ML estimates for materials that may not exist:

formula, space group, method, result
F2GeOSn, C2/m, ML-r²SCAN+rVV10, effective hole mass 1.79 m_e
C5H4CuNS, C2/c, ML-r²SCAN+rVV10, effective hole mass 3.6 m_e
C9H10HoN3O9, P-1, ML-r²SCAN+rVV10, effective hole mass 12.4 m_e
CdCs2Se4Sn, I-42m, ML-r²SCAN+rVV10, effective hole mass 1.39 m_e
ordered Cs0.5Rb0.125K0.375Cl, P-1, ML-r²SCAN+rVV10, effective hole mass 5.9 m_e
AgCl6MoTl, P21, ML-r²SCAN+U+rVV10, effective hole mass 2.05 m_e
ordered K0.5Rb0.5BaCu3CO6, P21/c, ML-r²SCAN, effective hole mass 8.7 m_e
CuNiO2, R-3m, ML-r²SCAN, effective hole mass 1.71 m_e
As2CuK2Rb3, R-3m, ML-r²SCAN+rVV10, effective hole mass 2.62 m_e
CsScSeS, P63mc, ML-r²SCAN+rVV10, effective hole mass 0.86 m_e
O4Ra2Zr, I4/mmm, "ML-r²SCAN, without spin-orbit coupling, averaged at 300 K, over all directions", avg. m_h* 2.20 m_e
Cl6MnPu, C2/m, ML-r²SCAN+rVV10, effective hole mass 2.75 m_e
C12H12Ag2O8Zn, P-421c, ML-r²SCAN+rVV10, effective hole mass 5.3 m_e
ordered MgSiAs0.5P1.5, C2/m, ML-HSE06 + SOC, effective hole mass 0.55 m_e
Rb2CaI2Cl2, I4/mmm, ML-r²SCAN+rVV10, effective hole mass 2.77 m_e
Al6NiTe13Ir2, P21, ML-r²SCAN, effective hole mass 1.33 m_e
ordered CdTiAs1.5P0.5, C2, "ML-HSE06 with spin-orbit coupling where it matters, averaged at 300 K, over all directions", ⟨m_h*⟩ (HSE06) 0.59 m_e
Cu3HfO11Ta3, Fmmm, ML-r²SCAN+U+rVV10, effective hole mass 3.4 m_e
AlCl9Li6, P-31m, ML-r²SCAN+rVV10, effective hole mass 2.67 m_e
Ba2O6PaRb3, C2/m, ML-r²SCAN, effective hole mass 3.06 m_e
Be6Ge2O12Si, P-1, ML-r²SCAN, effective hole mass 4.1 m_e
CeK2S4Y, P2/m, ML-r²SCAN+rVV10, effective hole mass 39 m_e
C6H4BrNO3, P21/c, ML-r²SCAN+rVV10, effective hole mass 5.5 m_e
AgBiFr2I6, Fm-3m, ML-r²SCAN+rVV10, effective hole mass 0.42 m_e